Estimates, from a fitted model

Columns: ML-estimated band gap [electron-volts]; ML-estimated atomic volume [Å³]; ML-estimated Young's modulus [GPa]; ML-estimated θ_D [K]
K3BO3 4.4, 17.0, 35.5, 304
BaLi2GeO4 5.6, 13.0, 106, 424
Ta2Mn0.03Ni0.97O6 3.6, 11.3, 241, 476
GeBa0.4Sn0.6Sb2Te5 0.48, 32, 44.7, 171
CuGa0.06Al0.94O2 3.4, 10.3, 213, 605
Li2CaV4O12 2.8, 13.2, 71, 422
Na0.78Cu0.22In5S8 1.9, 23, 56, 250
In0.38Ga1.62HgTe4 1.2, 32, 44.5, 173
Ca2Te3O8 4.0, 16.7, 52, 272
Al2PbS4 2.8, 23, 50, 252
AgAl0.15Ga0.85Te2 1.4, 30, 47.4, 181
Tl2Cd0.8Zn0.2SiS4 2.5, 25, 32.9, 173
CeSbS2O 1.0, 21, 75, 256
Cd0.99Be0.01S 2.5, 25, 48.3, 216
Pb0.11Ge0.89S0.92 1.4, 22, 46.0, 239
Ca2Yb4Ni3Ag2O12 2.8, 12.3, 152, 366
Hg2Mn(AsO4)2 2.6, 13.7, 69, 255
monoclinic C0.94B0.06Br4 (C2/c, no. 15) 3.2, 31, 10.5, 119
Al2Zn3Si3O12 6.3, 9.5, 227, 675
LaMg2FeH7 1.8, 9.8, 123, 520
AgGaGe3S8 2.8, 23, 44.7, 250
Gd0.05Ce0.95O2 3.2, 13.3, 216, 447
InGeTeAs 0.42, 27, 48.2, 190
Li2Cd3I8 3.3, 35, 19.6, 122
Ho0.2Y0.8GaO3 5.2, 11.9, 217, 540
La3AlCuSe7 2.0, 25, 73, 236
Co0.08La0.92Cu1.25N2 0.8, 13.6, 138, 362
Sr6Na2Cr2Ru2O17 1.2, 13.4, 105, 382
K2.1Rb0.9NdCl6 (Fm-3m) 6.2, 33, 21.1, 179
GeS0.1Te0.9 (R3m) 0.69, 27, 52, 213
W7GeSe16 1.4, 21, 79, 220
Rb2Si2Hg3S8 2.9, 26, 32.4, 172